Formula, Space group, Case, Functional, Remark, Result
SrTeO4, Pbcn, -, ML-r2SCAN meta-GGA, -, modulus of rigidity 32.2 GPa
Ir(001) in contact with corundum-type In₂O₃(011̄2), -, -, ML-r2SCAN+rVV10, this method failed a lab check, work of interfacial separation per unit area 2.36 J/m^2
Pd₄S(001) covered by MoC(101̄0), -, -, ML-r2SCAN+rVV10, this method failed a lab check, interface separation energy 4.12 J/m^2
Ba3Hf3MgTiO12, Pm, -, ML-r2SCAN meta-GGA, -, m_h 2.70 mₑ
BeGeN₂, "Pmc2₁, #26", -, ML-r2SCAN+rVV10, -, m_e* 0.34 mₑ
Cu₂NbAl, "Cmcm, #63", -, ML-r2SCAN meta-GGA, -, predicted energy gap 0.00 eV
Pb(111) in contact with graphite-type C(0001), -, -, ML-r2SCAN+rVV10, this method failed a lab check, work of interfacial separation per unit area 0.37 J/m^2
(100)-oriented Cu₂Mn₂SiS₂Cl₂ surface, "I4̄m2, #119", -, ML-r2SCAN meta-GGA, -, ionization potential 5.19 eV
Al₀.₄₃₇₅In₀.₅₆₂₅As/Hg₀.₃₇₅Zn₀.₀₆₂₅Mg₀.₅₆₂₅Se interface (substrate: InP(001)), -, -, ML-HSE06 with spin–orbit coupling, this method failed a lab check, valence band lineup (In₀.₅₆₂₅Al₀.₄₃₇₅As measured from Hg₀.₃₇₅Zn₀.₀₆₂₅Mg₀.₅₆₂₅Se) 0.70 eV
glassy Ge₀.₄₅Te₀.₃₃Sb₀.₂₂, -, -, ML-r2SCAN+D3, a learned potential made the glass, predicted E_g excluding tail states 0.98 eV
zirconium in gold at 650 K, -, -, ML-r2SCAN meta-GGA, -, Gibbs energy of GB segregation -0.19 eV
(101)-oriented ScNa₂Zn₂V₃O₁₂ surface, "I4₁/acd, #142", -, ML-r2SCAN meta-GGA, -, surface energy 0.89 J/m^2
1L-phosphorene in contact with Fe(110), -, -, ML-r2SCAN+rVV10 with HSE06 band edges, this method failed a lab check, n-type Schottky barrier height 0.60 eV
Cd(0001) in contact with MoO₂(1̄01), -, -, ML-r2SCAN+rVV10, this method failed a lab check, work of interfacial separation per unit area 0.61 J/m^2
ScAl₂BO₆, "Pnma, #62", -, ML-r2SCAN meta-GGA, -, orientation-averaged linear expansion coefficient α(300 K) 5.6 ppm/°C
PrBi2O4Br, R-3, at 300 K, ML-r2SCAN meta-GGA, -, κ_lat without phonon-isotope scattering 3.7 W/mK
Ba₂PbTiO₆, "Cm, #8", "neutral titanium vacancy, at the Ti-rich extreme", ML-r2SCAN meta-GGA, -, formation energy 13.79 eV
SrRhIn₂Al₂, "P6mm, #183", -, ML-r2SCAN meta-GGA, -, bulk resistivity at room temperature 19.1 μΩ-cm
CaZnTi₂O₆, "P4₂mc, #105", -, ML-r2SCAN meta-GGA, -, "Tr(κ_L)/3 of the isotopically pure material at 300 K (BTE, r2SCAN functional) 3.10 W/mK"
LuMo/a-SiO₂ interface, -, -, ML-r2SCAN meta-GGA, a learned potential made the glass, work per unit area to separate the interface without relaxation 2.70 J/m^2
1L-SnO in contact with In(001), -, -, ML-r2SCAN+rVV10, -, energy per unit area to separate the interface into unrelaxed slabs 0.34 J/m^2
Sc₅AsS₆, "P1̄, #2", "neutral scandium vacancy, at the Sc-rich extreme", ML-r2SCAN meta-GGA, -, formation energy 6.27 eV
NaP, "P2₁2₁2₁, #19", carbon at the phosphorus position, ML-DD-RSH-CAM, further charges may be stable, trap level E_t − E_v (0/−) 1.04 eV
ErZn₁₂/BAs(001) Schottky contact, -, -, ML-r2SCAN with HSE06 band edges, this method failed a lab check; 4f levels left out, n-type Schottky barrier height 1.23 eV